Surrogate-model predictions

Compound  Method  Remark  Interfacial work of separation [J/m^2]
Cu(100) [Fm-3m] grown on AlNbO4(110) [C2/m]  ML-predicted r2SCAN+rVV10  this method failed a lab check: work of separation  1.07
BaHI(001) [P4/nmm] grown on KO(010) [Cmce]  ML-predicted r2SCAN+rVV10  -  0.25
RuAl(100) [Pm-3m] grown on Ba2ZnO3(001) [C2/c]  ML-predicted r2SCAN+rVV10  this method failed a lab check: work of separation  1.67
Ti(10-10) [P6_3/mmc] grown on Cs2S(001) [Pnma]  ML-predicted r2SCAN+rVV10  this method failed a lab check: work of separation  1.16
ZrRu(110) [Pm-3m] grown on OsSi(110) [P2_13]  ML-predicted r2SCAN+rVV10  this method failed a lab check: work of separation  4.88
R-3m KHoS2(10-14) on P63/mmc Li3As(10-10)  ML-predicted r2SCAN+rVV10  -  0.64
P21/m Pt6Si5(001) on Pbcn MgTe2O5(010)  ML-predicted r2SCAN+rVV10  this method failed a lab check: work of separation  1.25
Ag2ZnSnS4(001) [I-42m] grown on WO3(001) [P4/nmm]  ML-predicted r2SCAN+rVV10  -  0.4
Pd2Si(10-10) [P-62m] grown on Hf3AlN(021) [Cmcm]  ML-predicted r2SCAN+rVV10  -  3.99
Mo(111) [Im-3m] grown on Ti5Al2C3(0001) [R-3m]  ML-predicted r2SCAN+rVV10  -  4.07
HoRh(110) [Pm-3m] grown on Na2S(110) [Fm-3m]  ML-predicted r2SCAN+rVV10  this method failed a lab check: work of separation  1.25
Ta2C(01−11) with an AgMg(110) overlayer  ML-predicted r2SCAN+rVV10  this method has passed no lab check, and failed one on pairs that react  2.33
MgB2(10−11) with a Ru(0001) overlayer  ML-predicted r2SCAN+rVV10  this method has passed no lab check, and failed one on pairs that react  4.01
PtAl(110) [P2_13] grown on LaYO3(100) [Pnma]  ML-predicted r2SCAN+rVV10  this method failed a lab check: work of separation  1.66
MoO2(101) [P4_2/mnm] grown on Ti5Si3(10-10) [P6_3/mcm]  ML-predicted r2SCAN+rVV10  -  4.01
HfN(100) [Fm-3m] grown on ScAs(100) [Fm-3m]  ML-predicted r2SCAN+rVV10  -  1.59
Er(10-10) [P6_3/mmc] grown on SrSiO3(11-1) [C2/c]  ML-predicted r2SCAN+rVV10  this method failed a lab check: work of separation  1.39
AlInAs2(100) [P-4m2] [zincblende (110)] grown on BaTiF6(01-12) [R-3m]  ML-predicted r2SCAN+rVV10  -  0.62
Fd-3m LuIr2(111) on P4/mmm CoPt(001)  ML-predicted r2SCAN+rVV10  -  4.52
SrPd2(110) [Fd-3m] grown on Nb2B3(010) [Cmcm]  ML-predicted r2SCAN+rVV10  -  3.22
TiSi2(010) [Cmcm] grown on Fe(110) [Im-3m]  ML-predicted r2SCAN+rVV10  -  4.55
YCrO3(001) [Pnma] grown on YAlO3(001) [Pnma]  ML-predicted r2SCAN+rVV10  -  3.84
K(111) [Im-3m] grown on Ir(111) [Fm-3m]  ML-predicted r2SCAN+rVV10  -  1.63
ScNiSb(110) [F-43m] grown on SiC(110) [F-43m]  ML-predicted r2SCAN+rVV10  -  2.68